Surrogate-model predictions for materials that may not exist

We ran ML-HSE06 with spin–orbit coupling on the In0.4375Ga0.5625As0.9375Sb0.0625–InxAl1−xAs (x = 0.3125) heterointerface, (001) orientation, at the in-plane lattice constant of InP (remark: this method failed a lab check) and found that its VBO (In0.4375Ga0.5625As0.9375Sb0.0625 − In0.3125Al0.6875As) is 0.38 eV. We ran ML-r²SCAN+rVV10 on orthorhombic Ag3PS4(010) deposited on L10 MnPt(101) (remark: this method failed a lab check) and found that its work of separation is 1.56 J/m^2. We ran ML-r2SCAN on a (010)-oriented surface of triclinic NiCr2O7 (P-1) and found that its r²SCAN adsorption energy of NH3 is -1.24 eV. When tetragonal ZrAl8Zn5GaNi2 (P-4m2) is calculated with ML-r2SCAN, the predicted band-gap energy is 0.00 eV.